{"compound": "Sb3AsS6", "space_group": "Pmc21", "system": "interstitial H", "method": "an ML model of the study of a defect (r2SCAN+rVV10, against HSE06's band edges)", "remark": "further charges may be stable", "energy of formation of the defect with the Fermi energy at the gap centre, in the growth limit that favours it [eV]": 0.4}
{"compound": "SrTiTeO6", "space_group": "P312", "system": "interstitial Te, in the growth that favours it most", "method": "ML-r2SCAN with HSE06 band edges", "remark": "further charges may be stable", "defect formation energy E^f for a mid-gap Fermi level [eV]": 2.0}
{"compound": "Li2AgAsS4", "space_group": "No. 121", "system": "Ni_i", "method": "an ML model of the study of a defect (r2SCAN+rVV10, against HSE06's band edges)", "remark": "further charges may be stable", "energy of formation of the defect with the Fermi energy at the gap centre, in the growth limit that favours it [eV]": 1.6}
{"compound": "BiMgGaS4", "space_group": "P4/nnc", "system": "interstitial Ag", "method": "an ML model of the study of a defect (r2SCAN, against HSE06's band edges)", "remark": "further charges may be stable", "energy of formation of the defect with the Fermi energy at the gap centre, in the growth limit that favours it [eV]": 0.4}
{"compound": "Ca2TiSnSi2O10", "space_group": "No. 2", "system": "P_O, in the growth environment that most promotes this defect", "method": "ML-r2SCAN with HSE06 band edges", "remark": "further charges may be stable", "defect formation energy E^f for a mid-gap Fermi level [eV]": 3.6}
{"compound": "HgZn3S4", "space_group": "C2", "system": "interstitial H", "method": "an ML model of the study of a defect (r2SCAN+rVV10, against HSE06's band edges, with one trapped carrier's self-interaction removed)", "remark": "further charges may be stable", "energy of formation of the defect with the Fermi energy at the gap centre, in the growth limit that favours it [eV]": 1.4}
{"compound": "VRuAs", "space_group": "No. 216", "system": "Vac_V, in the growth environment that most promotes this defect", "method": "ML-r2SCAN with HSE06 band edges", "remark": "further charges may be stable", "defect formation energy E^f for a mid-gap Fermi level [eV]": 1.3}
{"compound": "Hf2ON2", "space_group": "No. 1", "system": "Na_i", "method": "an ML model of the study of a defect (r2SCAN, against HSE06's band edges)", "remark": "further charges may be stable", "energy of formation of the defect with the Fermi energy at the gap centre, in the growth limit that favours it [eV]": 2.4}
{"compound": "Na3Al3Cd6As2Se15", "space_group": "I-42m", "system": "Na on Cd's site, in the growth that favours it most", "method": "ML-r2SCAN+rVV10 with HSE06 band edges", "remark": "further charges may be stable", "defect formation energy E^f for a mid-gap Fermi level [eV]": 0.2}
{"compound": "Al4SnO7", "space_group": "No. 31", "system": "N_O, in the growth environment that most promotes this defect", "method": "ML-r2SCAN with HSE06 band edges", "remark": "further charges may be stable", "defect formation energy E^f for a mid-gap Fermi level [eV]": 2.4}
{"compound": "Cu2ZnSnSeS3", "space_group": "No. 1", "system": "Sc_Zn, in the growth environment that most promotes this defect", "method": "ML-r2SCAN with HSE06 band edges", "remark": "further charges may be stable", "defect formation energy E^f for a mid-gap Fermi level [eV]": 1.1}
{"compound": "In4GeBi8Se19", "space_group": "No. 3", "system": "Se_Bi, in the growth environment that most promotes this defect", "method": "ML-r2SCAN+rVV10 with HSE06 band edges", "remark": "further charges may be stable", "defect formation energy E^f for a mid-gap Fermi level [eV]": 0.8}